ML-DFT-r2SCAN gives a PdCoO2 contact on 3C-SiC (100) an interface energy of -2.79 J/m².
ML-DFT-r2SCAN gives an YIr contact on ZnTe (110) an interface energy of -0.29 J/m².
ML-DFT-r2SCAN predicts that a ZrCo2 contact on AlGaN2 (0001) has an interface energy of 0.27 J/m².
ML-DFT-r2SCAN gives Ni2Ga3 on InGaP2(001) an interface energy of 0.95 J/m².
ML-DFT-r2SCAN predicts that a Ni2In contact on 3C-SiC (100) has an interface energy of 0.94 J/m².
ML-DFT-r2SCAN predicts that a PdSn contact on CdSe (000-1) has an interface energy of 0.78 J/m².
ML-DFT-r2SCAN predicts that a Ta2Co contact on GaAs (100) has an interface energy of 0.86 J/m².
ML-DFT-r2SCAN predicts that a CuS contact on InGaP2 (001) has an interface energy of 0.23 J/m².
ML-DFT-r2SCAN predicts that an YRh contact on ZnO (000-1) has an interface energy of -2.78 J/m².
ML-DFT-r2SCAN gives ZrRu on Si(001) an interface energy of 0.55 J/m².
ML-DFT-r2SCAN gives an Ir2P contact on InAs (110) an interface energy of 0.92 J/m².
ML-DFT-r2SCAN gives a Ru contact on 6H-SiC (000-1) an interface energy of 1.38 J/m².